Surrogate-model predictions

crystal, space group, case, functional, result
h-BN, P63/mmc, nearest-neighbor pair of antimony on the boron site and a carbon atom occupying a boron site, surrogate HSE06, binding energy of the pair in charge state +1 0.81 eV
4H-SiC, P63mc, 1NN complex of substitutional Nb on the C site with Sc on the C sublattice, ML-predicted HSE06, binding energy (positive if they attract) (Nb_C(+1) + Sc_C(+2) → Nb_C–Sc_C(+3)) 0.31 eV
α-quartz SiO2, -, nearest-neighbour configuration of an extra C atom between lattice sites and one Ge atom in place of a host Si atom, surrogate HSE06, binding energy of the complex formed via Ge_Si(0) + C_i(-2) → Ge_Si–C_i(-2) 0.98 eV
wurtzite GaN, P63mc, nearest-neighbor pair of iodine on the nitrogen site and an arsenic atom occupying a nitrogen site, estimated HSE06, Fermi-level-dependent binding energy at mid-gap 0.08 eV
zinc-blende GaP, -, nearest-neighbour pair of substitutional N on the P site and substitutional W on the Ga site, ML-estimated HSE06, binding energy (positive if they attract) (between neutral defects) 0.46 eV
wurtzite BeO, -, complex of La at a Be site and interstitial Cu, ML-predicted HSE06, binding energy of the complex formed via La_Be(+1) + Cu_i(-1) → La_Be–Cu_i(0) 2.13 eV
rutile TiO2, -, F on O's site next to Sc on Ti's site, ML-predicted HSE06, binding energy with the Fermi level at the host's own trapped hole's level 0.12 eV
bixbyite In2O3, -, nearest-neighbor pair of a Na atom at an interstitial site and Mg on the In site, ML-HSE06, binding energy of the pair in charge state 0 0.65 eV
m-HfO2, -, Ca_Hf-P_Hf complex, estimated HSE06, association energy for Ca_Hf(0) + P_Hf(+1) → Ca_Hf–P_Hf(+1) 1.07 eV
"Hf0.5Zr0.5O2 in hafnia's polar orthorhombic form, with Hf and Zr in alternate (001) planes", -, Li_Zr substitutional defect paired with Al occupying one Zr site at nearest-neighbour distance, ML-HSE06, binding energy (positive if they attract) (Al_Zr(-1) + Li_Zr(-1) → Al_Zr–Li_Zr(-2)) 0.85 eV
sapphire (Al2O3), -, "interstitial sodium paired with an extra, interstitial nickel atom", ML-HSE06, defect-pair binding energy for Na_i(-1) + Ni_i(0) → Na_i–Ni_i(-1) 1.12 eV
monoclinic ZrO2, -, first-neighbour pair formed by H at an interstitial site and the In_Zr substitutional defect, ML-HSE06, binding energy (positive if they attract) (Fermi level at the conduction band's bottom) -0.08 eV